Estimated by a model fitted to DFT

When a VB(010) (Cmcm)/CuGaS2(103) (I-42d) stack is calculated with ML-predicted r2SCAN+rVV10 (remark: this method failed a lab check: work of separation), the interfacial work of separation is 2.64 J m⁻².

We ran ML-predicted r2SCAN+rVV10 on a RuO2(110) (P4_2/mnm)/Y3TaO7(110) (C222_1) stack (remark: this method failed a lab check: work of separation) and found that its interfacial work of separation is 1.48 J m⁻².

We ran ML-predicted r2SCAN+rVV10 on Nb(110) on MoO2(−101) (tugarinovite structure) (remark: this method has passed no lab check, and failed one on pairs that react) and found that its interfacial work of separation is 3.35 J m⁻².

When a CuAl2(211) (I4/mcm)/Ir(111) (Fm-3m) stack is calculated with ML-predicted r2SCAN+rVV10, the interfacial work of separation is 4.69 J m⁻².